# Machine-learning estimates for possibly hypothetical materials (not first-principles results)

Calculations on the (20-1) surface plane of monoclinic Ni2SrS4 (P2_1/m, #11) with ML-r2SCAN yield an ionisation energy of 4.40 eV.

With ML-r2SCAN+rVV10, we obtain for the (210) surface of SnGe2S3 (Pmn21) an ionisation energy of 5.12 eV.

Calculations on the (0001) surface plane of rhombohedral HfRaF6 (R-3m, #166) with ML-r2SCAN+rVV10 yield an ionisation energy of 8.87 eV.

With ML-r2SCAN, we obtain for the (210) surface of CaNdO(BO3) (Pnma) (remark: 4f levels left out) an ionisation energy of 5.58 eV.

With ML-r2SCAN, we obtain for the (01-12) surface plane of trigonal Ti2Al4O9 (P-3c1, #165) an ionisation energy of 3.39 eV.

Calculations on the (111) surface of RaS (Fm-3m) with ML-r2SCAN+rVV10 yield an ionisation energy of 3.48 eV.

With ML-r2SCAN, we obtain for the (112) surface plane of orthorhombic ScPO4 (Cmcm, #63) an ionisation energy of 7.65 eV.

With ML-r2SCAN, we obtain for the (20-3) surface of Na3Cd2SbO6 (C2/m) an ionisation energy of 4.90 eV.

Calculations on the (001) surface plane of tetragonal IrLa5As4 (I4/m, #87) with ML-r2SCAN+rVV10 yield an ionisation energy of 3.94 eV.

With ML-r2SCAN, we obtain for the (001) surface plane of orthorhombic CdMgGe2O6 (P2_12_12, #18) an ionisation energy of 6.98 eV.

With ML-r2SCAN+U, we obtain for the (0001) surface of Al3NaO6 (R-3) an ionisation energy of 4.60 eV.

Calculations on the (010) surface plane of orthorhombic SiSe (Cmc2_1, #36) with ML-r2SCAN yield an ionisation energy of 4.99 eV.

Calculations on the (11-1) surface plane of triclinic C24H32N2O4 (P-1, #2) with ML-r2SCAN yield an ionisation energy of 5.28 eV.

Calculations on the (110) surface plane of triclinic C9H13NO3 (P-1, #2) with ML-r2SCAN yield an ionisation energy of 5.66 eV.

Calculations on the (010) surface plane of monoclinic Ca3Ge2O7 (P2_1/c, #14) with ML-r2SCAN+rVV10 yield an ionisation energy of 6.13 eV.

Calculations on the (10-10) surface plane of lithium niobite (NbLiO2) with ML-r2SCAN yield an ionisation energy of 3.10 eV.

Calculations on the (110) surface plane of orthorhombic Pd3Ta2S8 (Pbam, #55) with ML-r2SCAN yield an ionisation energy of 5.73 eV.

With ML-r2SCAN, we obtain for the (210) surface plane of orthorhombic SnAlCN (Pmc2_1, #26) an ionisation energy of 5.08 eV.

Calculations on the (310) surface plane of orthorhombic SnAgYSe3 (Cmcm, #63) with ML-r2SCAN yield an ionisation energy of 4.99 eV.

With ML-r2SCAN, we obtain for the (011) surface plane of orthorhombic Fe2Ca2O5 (Ima2, #46) an ionisation energy of 4.12 eV.

With ML-r2SCAN, we obtain for the (105) surface plane of tetragonal Ti2KF7 (I4/mmm, #139) an ionisation energy of 4.04 eV.

Calculations on the (101) surface plane of tetragonal IrLi4H5 (I4/m, #87) with ML-r2SCAN yield an ionisation energy of 3.15 eV.

With ML-r2SCAN, we obtain for the (201) surface plane of monoclinic Pt4Ca5Mn3O16 (P2, #3) an ionisation energy of 4.24 eV.

Calculations on the (0001) surface of KAc2AsTe2 (P-3m1) with ML-r2SCAN yield an ionisation energy of 2.26 eV.

With ML-r2SCAN+U, we obtain for the (20-1) surface plane of monoclinic Sr2CaB2O6 (P2_1/c, #14) an ionisation energy of 4.93 eV.

With ML-r2SCAN+rVV10, we obtain for the (22-1) surface plane of monoclinic Zn2OSe (P2_1, #4) an ionisation energy of 6.01 eV.

Calculations on the (011) surface plane of triclinic SnZnRb2Ge2S6 (P-1, #2) with ML-r2SCAN yield an ionisation energy of 4.67 eV.

Calculations on the (001) surface of Cs2TiSeS2 (Cmcm) with ML-r2SCAN yield an ionisation energy of 4.41 eV.

With ML-r2SCAN, we obtain for the (112) surface plane of tetragonal Nb3Pb2AgO10 (I4_1/amd, #141) an ionisation energy of 5.84 eV.

With ML-r2SCAN, we obtain for the (3-2-12) surface plane of rhombohedral Sr6CaHfB6O18 (R-3, #148) an ionisation energy of 5.42 eV.

With ML-r2SCAN+rVV10, we obtain for the (112) surface plane of orthorhombic TlLiC2O4 (Pnma, #62) an ionisation energy of 6.04 eV.

With ML-r2SCAN, we obtain for the (101) surface plane of tetragonal AgYOTe (P4/nmm, #129) an ionisation energy of 4.05 eV.